{"formula": "intermetallic Ce3YRh8In4", "sg": "R-3m", "case": "neutral missing Rh atom (VRh), Rh-rich", "xc": "ML-r2SCAN meta-GGA", "energy of formation [eV]": 0.9}
{"formula": "junction between In0.625Al0.1875Ga0.1875As and In0.3125Al0.6875As0.9375P0.0625 on Zn0.75Cd0.25Se(110)", "xc": "ML-HSE06+SOC", "remark": "this method failed a lab check", "conduction band discontinuity ΔEc (positive if higher in the second layer) [eV]": 0.6}
{"formula": "Sr4Mg3Ge3O13", "sg": "I4_122", "xc": "ML-r2SCAN meta-GGA", "shear modulus of elasticity [GPa]": 66}
{"formula": "junction between β-AlxIn1−xGaO3 (x = 0.75) and β-Al1.25In0.5Ga0.25O3 on β-Ga2O3(010)", "xc": "an ML model of a dielectric-dependent hybrid+SOC", "remark": "this method failed a lab check", "valence band discontinuity ΔEv (positive if higher in the first layer) [eV]": 0.2}
{"formula": "intermetallic LaPt6Ga6", "sg": "Immm", "case": "(150) slab", "xc": "ML-r2SCAN meta-GGA", "O adsorption energy (r2SCAN) [eV]": -0.7}
{"formula": "La3P2S", "sg": "P-3m1", "case": "(0001) slab", "xc": "ML-r2SCAN meta-GGA", "vacuum work function [eV]": 3.6}
{"formula": "gadolinium indium oxide GdIn31O48", "sg": "P2", "xc": "ML-r2SCAN meta-GGA", "heat of formation [eV per atom]": -1.9}
{"formula": "Y3MgLa2PdZn2", "sg": "Amm2", "xc": "ML-r2SCAN meta-GGA", "plasma energy [eV]": 2.4}
{"formula": "Bi4Te", "sg": "P-3m1", "case": "(10-13) surface", "xc": "ML-RPBE", "RPBE adsorption energy of O [eV]": 1.1}
{"formula": "Cs2Cd2Te3", "sg": "C2/c", "xc": "ML-r2SCAN meta-GGA", "mh* [mₑ]": 1.1}
{"formula": "ordered In0.75Ga0.25P", "sg": "P-43m", "case": "at 300 K", "xc": "ML-r2SCAN meta-GGA", "isotopically pure κph [W/(m K)]": 49}
{"formula": "D022-type Ni3Al", "case": "(111) slab", "xc": "ML-r2SCAN meta-GGA", "surface energy σ [J/m2]": 2.4}
{"formula": "Rb2Gd2TaNbSe9", "sg": "C2", "xc": "ML-r2SCAN meta-GGA", "mh* [mₑ]": 0.9}
{"formula": "amorphous C54Si21H14N11 at 2.609 g/cm³", "xc": "ML-r2SCAN+rVV10", "remark": "a learned potential made the glass", "elastic modulus [GPa]": 238}
{"formula": "single-layer ZrNCl/MoSi2(110)", "xc": "ML-r2SCAN+rVV10 with HSE06 band edges", "remark": "this method failed a lab check", "φBn [eV]": 0.1}
{"formula": "RaAg2SiS4", "sg": "I222", "case": "missing Ra atom (VRa)", "xc": "ML-DD-RSH-CAM", "remark": "further charges may be stable", "transition level ε(0/-1) measured from the VBM [eV]": 0.1}